Surrogate-model predictions

compound & functional & remark & work of separation [J/m²] \\
\hline
chalcopyrite MgGeP2(001)/cubic PbS(100) stack & ML-r2SCAN+rVV10 & - & 0.8 \\
CuZn(110) on Mo5Si3(101) (W5Si3 structure) & ML-r2SCAN+rVV10 & this method has passed no lab check, and failed one on pairs that react & 3.1 \\
trigonal Ta2C(10-10)/cubic GeTe(100) stack & ML-r2SCAN+rVV10 & this method failed a lab check: work of separation & 3.4 \\
hexagonal Ta2AlC(0001)/pyrite-type PdSb2(111) stack & ML-r2SCAN+rVV10 & - & 3.5 \\
hexagonal PtSb(10-10)/tetragonal NbAs(103) stack & ML-r2SCAN+rVV10 & - & 1 \\
hcp Er(0001)/β′-NbRu(111) stack & ML-r2SCAN+rVV10 & - & 4.2 \\
Be(0001)/monazite-type LaPO4(010) interface & ML-r2SCAN+rVV10 & this method failed a lab check: a work of adhesion's change between two substrates & 0.5 \\
hexagonal LaCu2(0001)/orthorhombic GeS(100) stack & ML-r2SCAN+rVV10 & this method failed a lab check: work of separation & 1.6 \\
orthorhombic SrSnO3(001)/perovskite CaSnO3(100) stack & ML-r2SCAN+rVV10 & - & 3.2 \\
fcc Au(100)/cubic ScSb(100) stack & ML-r2SCAN+rVV10 & - & 1.9 \\
hexagonal LaCu2(10-11)/tetragonal MoO2(100) stack & ML-r2SCAN+rVV10 & - & 2 \\
hexagonal MoC(10-10)/tetragonal TaP(001) stack & ML-r2SCAN+rVV10 & - & 5.6 \\
P4/nmm SrHBr(001) on Fm-3m ScN(100) & ML-r2SCAN+rVV10 & - & 0.3 \\
orthorhombic Co2Si(100)/hexagonal YCuO2(10-10) stack & ML-r2SCAN+rVV10 & this method failed a lab check: work of separation & 1.7 \\
cubic ZrC(100)/C15 MgCu2(100) stack & ML-r2SCAN+rVV10 & - & 2.4 \\
hexagonal BeO(11-20)/orthorhombic RuGa2(010) stack & ML-r2SCAN+rVV10 & - & 0.5 \\
cubic YPt3(110)/orthorhombic Na3AgO2(110) stack & ML-r2SCAN+rVV10 & this method failed a lab check: work of separation & 1.5 \\
hexagonal YGa2(10-11)/rhombohedral Cs2O(0001) stack & ML-r2SCAN+rVV10 & this method failed a lab check: work of separation & 0.5 \\
Ni(111)/VSi-terminated A15-type V3Si(001) interface & ML-r2SCAN+rVV10 & this method has passed no lab check, and failed one on pairs that react & 4.9 \\
Fe(110)/X2 oxyorthosilicate-type Y2SiO5(001) interface & ML-r2SCAN+rVV10 & this method failed a lab check: a work of adhesion's change between two substrates & 1.1 \\
tetragonal YSi2(101)/rhombohedral MoB2(01-12) stack & ML-r2SCAN+rVV10 & - & 2.8 \\
cubic AuZn(110)/hexagonal BN(0001) stack & ML-r2SCAN+rVV10 & this method failed a lab check: work of separation & 0.5 \\
Pm-3m LuPd(110) on C2/m CuAl(001) & ML-r2SCAN+rVV10 & - & 2.6 \\
tetragonal Zr2Ni(110)/trirutile MgSb2O6(101) stack & ML-r2SCAN+rVV10 & this method failed a lab check: work of separation & 4.8 \\
Pd(001)/rock salt-type HfC(110) interface & ML-r2SCAN+rVV10 & this method has passed no lab check, and failed one on pairs that react & 4.5 \\
cubic ZrMo2(111)/orthorhombic YFeO3(110) stack & ML-r2SCAN+rVV10 & this method failed a lab check: work of separation & 3.5 \\
hexagonal ScB2(10-11)/hexagonal Ru(0001) stack & ML-r2SCAN+rVV10 & - & 4.1 \\
TiO2(112) (I41/amd)/rock-salt NiO(100) stack & ML-r2SCAN+rVV10 & - & 0.9 \\
P63/mmc MnSb(10-10) on Pnma Ca2SiO4(100) & ML-r2SCAN+rVV10 & this method failed a lab check: work of separation & 0.5 \\
Re(0001)/TiO2-terminated cubic perovskite-type SrTiO3(001) interface & ML-r2SCAN+rVV10 & this method failed a lab check: a work of adhesion's change between two substrates & 1.7 \\
monoclinic HfZrO4(102) [ferroelectric hafnia (210)]/rocksaline MgMoN2(0001) stack & ML-r2SCAN+rVV10 & - & 2 \\
trigonal Co2AlSi2(0001)/rhombohedral Sb(0001) stack & ML-r2SCAN+rVV10 & - & 0.7 \\